WCuAl₂ [Cmmm, #65] by ML-r2SCAN meta-GGA => absorption of a small sphere in water (700 to 1350 nm) 6.75 μm²/μm³
Au₂Mn₁₃ [P-3m1, #164] by ML-r2SCAN meta-GGA => magnetic moment 0.002 μB per atom
P42/mnm MoO2(001) on P-3m1 CaCd2Sb2(0001) by ML-r²SCAN+rVV10 with HSE06 band edges (remark: this method failed a lab check) => hole barrier -0.04 eV
PaP₂ [P4/nmm, #129] by ML-r2SCAN meta-GGA => lowest plasma frequency 1.80 eV